Surrogate-model predictions

| Crystal | System | Theory | Result |
|---|---|---|---|
| monoclinic HfO2 | extra Ni atom between lattice sites in the first coordination shell of the H_i defect | ML-HSE06 | complex binding energy with E_F at the conduction band's bottom 0.05 eV |
| 4H-SiC | first-neighbour pair formed by substitutional Si on the C site and the Ca_C substitutional defect | ML-HSE06 | charge-conserving binding energy for Ca_C(+2) + Si_C(+1) → Ca_C–Si_C(+3) 1.05 eV |